Machine-learning estimates, not calculations

When a nearest-neighbor Cl_S–Si_Mo pair in 2H-MoS2 (P63/mmc) is calculated with surrogate DFT-HSE06, the binding energy (positive if they attract) (Cl_S(+1) + Si_Mo(-2) → Cl_S–Si_Mo(-1)) is 1.43 eV.

We ran ML-estimated DFT-HSE06 on a nearest-neighbor Sc_Zr–Y_Hf pair in HfZrO4 (Pc) (ordered alloy structure) and found that its binding energy (positive if they attract) (Fermi level at the conduction band's bottom) is -0.14 eV.